K2NiU3O11 (R-3c) was studied in ML-hybrid DFT (HSE06), where its predicted energy gap equals 3.47 eV. Ca4Nb2O9 (P-3c1) was studied in an ML model of an optimally tuned hybrid with spin-orbit coupling, where its predicted energy gap equals 6.52 eV. Rb2Ni3F8 (C2/m) was studied in ML-hybrid DFT (HSE06), where its predicted energy gap equals 5.92 eV. Within ML-hybrid DFT (HSE06), Ca<sub>4</sub>PNO (No. 128) is found to have a predicted energy gap of 1.92 eV. Within ML-hybrid DFT (HSE06), BiAlWO<sub>6</sub> (No. 159) is found to have a predicted energy gap of 3.26 eV. Within ML-hybrid DFT (HSE06), Ca<sub>2</sub>La<sub>3</sub>MgTl<sub>3</sub>Br<sub>18</sub> (No. 115) is found to have a predicted energy gap of 4.37 eV. Within ML-hybrid DFT (HSE06), C<sub>6</sub>H<sub>6</sub>IP<sub>5</sub> (No. 4) is found to have a predicted energy gap of 3.17 eV. Ca3V5O12 (R-3c) was studied in ML-hybrid DFT (HSE06), where its predicted energy gap equals 1.58 eV. Within an ML model of an optimally tuned hybrid with spin-orbit coupling, Y5Ag3Se9 (P1) is found to have a predicted energy gap of 2.31 eV. Within ML-hybrid DFT (HSE06), Li<sub>8</sub>P<sub>2</sub>S (No. 71) is found to have a predicted energy gap of 2.06 eV. Na<sub>2</sub>Ba<sub>3</sub>(O<sub>2</sub>)<sub>4</sub> (No. 15) was studied in ML-hybrid DFT (HSE06), where its predicted energy gap equals 4.35 eV. Within ML-DD-r2SCANH with spin-orbit coupling, CuGaTe<sub>2</sub>P<sub>4</sub> (No. 121) is found to have a predicted energy gap of 0.60 eV.